Estimated by a model fitted to DFT

quartz (SiO$_2$) [P3$_2$21, trigonal], Na-O pair (Na$_\text{i}$–O$_\text{i}$)
functional: estimated HSE06 hybrid DFT
pairing energy for Fermi energy at mid-gap (isolated defects minus complex): 1.99 eV

HfSiO$_4$ [I4$_1$/amd, tetragonal], Ge-In pair (Ge$_\text{Hf}$–In$_\text{Si}$)
functional: estimated HSE06 hybrid DFT
pairing energy for (Ge$_\text{Hf}$–In$_\text{Si}$)[−] from Ge$_\text{Hf}$[0] + In$_\text{Si}$[−] (isolated defects minus complex): 0.57 eV

rutile SnO$_2$, Ca-H pair (Ca$_\text{Sn}$–H$_\text{i}$)
functional: ML-predicted HSE06 hybrid DFT
remark: shallow levels aren't counted
(+/0) defect level below the bottom of the conduction band: 2.25 eV

c-Si, Cu-Li pair (Cu$_\text{i}$–Li$_\text{i}$)
functional: ML-estimated HSE06 hybrid DFT
remark: shallow levels aren't counted
(+/0) defect level above the top of the valence band: 0.93 eV